Neural-network predictions for known or invented materials (not first-principles results):

Crystal, Symmetry, Method, Remark, Highest zone-center phonon frequency [cm⁻¹]
Li2MoTe3, P1, ML-r2SCAN+rVV10, without LO-TO splitting, 359
Ca2Mg2GaP8Ru, P1, ML-r2SCAN meta-GGA, without LO-TO splitting, 470